Estimates for ideal, clean interfaces

surrogate r²SCAN+rVV10 gives the SrCaGe (100)/SrCN2 (11-20) interface a work of separation (WoS) of 0.66 J m⁻².
surrogate r²SCAN+rVV10 gives the WP2 (021)/Zr (10-10) interface a work of separation (WoS) of 4.96 J m⁻².
surrogate r²SCAN+rVV10 predicts that Pnma Ni2Ge(100) on Pm-3m LuPd(100) has a work of separation (WoS) of 3.4 J m⁻².
surrogate r²SCAN+rVV10 gives Fm-3m Al(110) on C2/m Nb6C5(11-1) a work of separation (WoS) of 2.99 J m⁻².
surrogate r²SCAN+rVV10 gives the NiSi2 (111)/NbSe2 (0001) interface a work of separation (WoS) of 0.79 J m⁻².
surrogate r²SCAN+rVV10 gives P42/mnm Ti2N(110) on R-3 BaSnF6(11-20) (remark: this method failed a lab check: work of separation) a work of separation (WoS) of 3.11 J m⁻².
surrogate r²SCAN+rVV10 predicts that the BaBiO3 (10-1)/PtO2 (010) interface has a work of separation (WoS) of 1.89 J m⁻².
surrogate r²SCAN+rVV10 gives the ZrTe3 (10-1)/PrHg (110) interface a work of separation (WoS) of 1.71 J m⁻².
surrogate r²SCAN+rVV10 predicts that the NdPt2 (100)/Cu (110) interface has a work of separation (WoS) of 3.05 J m⁻².
surrogate r²SCAN+rVV10 predicts that the CrSb (0001)/DyH2 (111) interface has a work of separation (WoS) of 1.8 J m⁻².
surrogate r²SCAN+rVV10 predicts that P-4m2 Ga2AsP(001) [zincblende (100)] on Pa-3 RuS2(100) has a work of separation (WoS) of 1.51 J m⁻².
surrogate r²SCAN+rVV10 predicts that the Cd (0001)/TaO2 (110) interface has a work of separation (WoS) of 0.77 J m⁻².
surrogate r²SCAN+rVV10 predicts that the Dy (0001)/Nb3Ge (111) interface has a work of separation (WoS) of 3.16 J m⁻².
surrogate r²SCAN+rVV10 gives the NbB2 (10-11)/Ti3AlC2 (0001) interface a work of separation (WoS) of 4.32 J m⁻².
surrogate r²SCAN+rVV10 gives the CuGaS2 (110)/PdS (101) interface a work of separation (WoS) of 1.06 J m⁻².
surrogate r²SCAN+rVV10 gives the fcc Co (100)/InTe (100) interface a work of separation (WoS) of 1.62 J m⁻².
surrogate r²SCAN+rVV10 gives the LiCoO2 (0001)/InGaN2 (010) [wurtzite (10-10)] interface a work of separation (WoS) of 1.46 J m⁻².
surrogate r²SCAN+rVV10 predicts that the Ru (10-11)/ZnGeN2 (100) interface (remark: this method failed a lab check: work of separation) has a work of separation (WoS) of 2.78 J m⁻².
surrogate r²SCAN+rVV10 gives the Ti5Si3 (0001)/WN (0001) interface a work of separation (WoS) of 5.9 J m⁻².
surrogate r²SCAN+rVV10 gives ZnO (11−20) with a Pd (001) overlayer (remark: this method failed a lab check: a work of adhesion's change between two substrates) an interfacial cleavage energy of 1.54 J m⁻².
surrogate r²SCAN+rVV10 gives the LaP (100)/CsCl (110) interface a work of separation (WoS) of 0.29 J m⁻².
surrogate r²SCAN+rVV10 predicts that Pm-3m NbRh3(110) on Pnma YScO3(100) (remark: this method failed a lab check: work of separation) has a work of separation (WoS) of 2.36 J m⁻².
surrogate r²SCAN+rVV10 predicts that the AlTi4N3 (0001)/RhSi (100) interface has a work of separation (WoS) of 4.53 J m⁻².
surrogate r²SCAN+rVV10 gives the FeB (210)/ZrTe3 (001) interface a work of separation (WoS) of 0.91 J m⁻².
surrogate r²SCAN+rVV10 gives the ErMg (100)/HfSe3 (101) interface (remark: this method failed a lab check: work of separation) a work of separation (WoS) of 3.59 J m⁻².
surrogate r²SCAN+rVV10 predicts that Fd-3m YNi2(111) on P6222 TaGe2(0001) has a work of separation (WoS) of 3.34 J m⁻².
surrogate r²SCAN+rVV10 predicts that I4/m Ti4O5(100) on Cmcm ZrSi(111) has a work of separation (WoS) of 2.24 J m⁻².
surrogate r²SCAN+rVV10 gives Pm-3m YZn(110) on Fd-3m Ca2Ta2O7(110) (remark: this method failed a lab check: work of separation) a work of separation (WoS) of 1.4 J m⁻².
surrogate r²SCAN+rVV10 predicts that Pnma IrGe(011) on P63/mmc InSe(0001) (remark: this method failed a lab check: work of separation) has a work of separation (WoS) of 0.5 J m⁻².
surrogate r²SCAN+rVV10 predicts that P63/mcm Zr5Al3C(0001) on R-3m Sr2NI(0001) (remark: this method failed a lab check: work of separation) has a work of separation (WoS) of 0.84 J m⁻².
surrogate r²SCAN+rVV10 predicts that Pmmn TaNi3(100) on Pm-3m Ca3SnO(110) (remark: this method failed a lab check: work of separation) has a work of separation (WoS) of 1.69 J m⁻².
surrogate r²SCAN+rVV10 gives the RbLaO2 (10-14)/YN (100) interface a work of separation (WoS) of 0.65 J m⁻².